We used a machine-learned model to estimate what the named method would give for every value below; these are not calculations or measurements. Some random noise has been added.

Going by ML-predicted HSE06, the pairwise binding energy for a single Zr vacancy and the Pt-on-Si substitution side by side in ZrSiO4 (remark: all defects neutral) should be about 3.2 eV.
The entry for one Mn atom in an interstitial position at the boundary between Ge(110) and a film of ZrSi2 (remark: an idealized interface) records the ML-predicted r2SCAN minimum segregation energy (interface minus semiconductor interior, at the most favourable site) as -4.6 eV.
Q: What is the ML-predicted HSE06 binding energy (drop in energy from two distant neutral defects to one neutral pair) for BeO with the F_O substitutional defect sitting right next to Ba occupying one Be site? A: 1.66 eV.
For Na on the B sublattice next to substitutional Se on the As site in BAs (F-43m) (remark: all defects neutral), the binding energy expected from ML-predicted HSE06 is 2.5 eV.
We report the ML-predicted r2SCAN+rVV10 relaxed adhesion energy (work per area to split the interface, minimized over which surface keeps the impurity) for the W(110)-on-IrO2(100) (rutile structure) interface carrying 8.3e14 atoms/cm² of O (remark: this method has passed no lab check, and failed one on pairs that react) as about 1.71 J/m².
Modelling one Te atom in place of a host Si atom at the interface of Si(111) with an overlayer of NbNi3 (relaxed from COD 1522733) (remark: an idealized interface) with ML-predicted r2SCAN, one finds that the segregation energy is about -1.34 eV.
